{"formula": "Fe3Rh4Cd", "sg": "Im-3m", "xc": "ML-r²SCAN", "transverse acoustic velocity [km s⁻¹]": 2.92}
{"formula": "triclinic CuAlF₆", "sg": "P1̄, triclinic", "case": "for T = 300 K", "xc": "ML-r²SCAN", "phonon thermal diffusivity Dph [mm²/s]": 4.2}
{"formula": "NaTa2Cl8", "sg": "C2/m", "xc": "ML-r²SCAN+rVV10", "magnetization M [μ_B/atom]": 0.004}
{"formula": "orthorhombic Sc₅Rh₂Pd₂", "sg": "Cmce, orthorhombic", "xc": "ML-r²SCAN", "ωp,max [eV]": 2.68}
{"formula": "hexagonal ScCrGa", "sg": "P6₃/mmc, hexagonal", "xc": "ML-r²SCAN", "reflectivity (633 nm) [%]": 51.7}
{"formula": "film of Ni₃S₂(101̄1) (R32) on CoGa₃(001) (P4₂/mnm)", "xc": "ML-r²SCAN+rVV10", "contact potential difference (CPD) [eV]": 0.27}
{"formula": "monoclinic Nb₆C₂NSe₃", "sg": "C2/m, monoclinic", "xc": "ML-r²SCAN", "ρ0λ along the best axis [×10⁻¹⁶ Ω m²]": 13.1}
{"formula": "tetragonal Ca₃Zr₂O₆", "sg": "I4/mmm, tetragonal", "xc": "ML-r²SCAN", "reflectivity (450 nm) [%]": 9.3}
{"formula": "orthorhombic Ca₂HgSb₂", "sg": "Cmc2₁, orthorhombic", "xc": "ML-r²SCAN shifted to the HSE06 gap + spin-orbit coupling", "zero-frequency electronic birefringence Δn(0)": 0.134}
{"formula": "tetragonal LaMgZnIn₂", "sg": "I4̄m2, tetragonal", "xc": "ML-r²SCAN", "resistivity–mean free path product along the worst axis [×10⁻¹⁶ Ω m²]": 32.2}
{"formula": "ScRu2Ge", "sg": "Fm-3m", "xc": "ML-r²SCAN", "reflectivity (450 nm) [%]": 45.1}
{"formula": "orthorhombic GaZn₅Ir₆", "sg": "Immm, orthorhombic", "xc": "ML-r²SCAN", "ε2^inter(2 eV)": 7.6}
{"formula": "orthorhombic cesium orthophosphate", "sg": "Pmmn, orthorhombic", "xc": "ML-r²SCAN+rVV10", "magnetization M [μ_B/atom]": 0.000}
{"formula": "film of Mo₂C(111) (Pbcn) on Ni₃P(110) (I4̄)", "xc": "ML-r²SCAN+rVV10", "contact potential difference (CPD) [eV]": -0.79}
{"formula": "orthorhombic Zr₃Al₁₀V₅B₆", "sg": "Immm, orthorhombic", "xc": "ML-r²SCAN", "reflectivity (550 nm) [%]": 50.1}
{"formula": "Sr8Fe7WO24", "sg": "Pm-3m", "xc": "ML-r²SCAN+U", "figure of merit ρ0λ [×10⁻¹⁶ Ω m²]": 57.1}